Predictions of a model fitted to DFT for real and hypothetical materials (not calculations).

Calculations on a CaZr0.75Ti0.25O3/NaSbO3 heterostructure, strained to LSAT (001) with an ML model of a dielectric-dependent hybrid + SOC (remark: this method failed a lab check) yield a conduction-band offset (NaSbO3 minus CaZr0.75Ti0.25O3) of -2.22 eV.